Estimates, from a fitted model

Columns: ML-estimated high-frequency relative permittivity; ML-estimated hardness [GPa]; ML-estimated thermal conductivity [W/(cm K)]
Ga0.88In0.12P (space group F-43m) | 9 8.1 0.23
InFeF6 | 2.3 2.87 0.041
KFe(MoO4)2 | 3.7 4.03 0.027
Cs3HgBr2Cl3 | 2.8 0.441 0.0038
TaMnV2F17 | 2.4 2.20 0.012
Ge2Sb2Te4S (space group R-3m) | 35 0.83 0.0051
K5Fe3Tc2Mo6O32 | 3.9 3.48 0.018
PSb | 24 2.39 0.09
Ca0.8Zn0.2O (space group Fm-3m) | 3.6 6.3 0.052
Ge3(PrO3)4 | 3.8 7.2 0.026
C2O3 (space group P2_1/c) | 2.5 2.59 0.045
Cl2O (space group Pnma) | 3.8 0.87 0.024
Sn4GeP4 | 20 2.39 0.09
MnBr2F4 | 3.6 1.57 0.013
Ba0.03Sr1.97Nb2O7 | 4.2 6.7 0.014
KCaP | 5.2 1.95 0.028